Mo₂Ni₆P₃ (space group Pmmn), Mo vacancy (V_Mo) diffusion, path: the easiest by ML-r2SCAN on a learned potential's paths => E_mig 2.42 eV
Ca₂BAs₂F (space group Pnma), (100) slab, from the bulk band edges by ML-HSE06 => ionization potential (IP) 3.77 eV
CoBe₄ (space group I4/m), (210) slab by ML-r2SCAN => work function 4.78 eV
Co₂Ni₂N (space group Pmma) by ML-r2SCAN => G 81 GPa
amorphous SiO₂/HfO₂ with a mixed-oxide dipole layer (75% Ti, 25% Sr) by ML-r2SCAN (remark: a learned potential made the glass; this method failed a lab check; the HfO2 is largely crystalline) => ΔV_T -0.395 V
Mn2Au6Al (space group P42/mnm), Mn and Al on each other's sites, charge: 0 by ML-r2SCAN => defect formation energy E_form of a closely spaced antisite pair 0.12 eV
LaCoO₃ (space group P1̄) by ML-r2SCAN => estimated energy gap 0.51 eV
Hf₂Cd₂Zn₃ (space group P3̄m1) by ML-r2SCAN+rVV10, quasi-harmonic to first order => mean linear thermal expansion coefficient at 300 K from r2SCAN 14.1 ×10⁻⁶ K⁻¹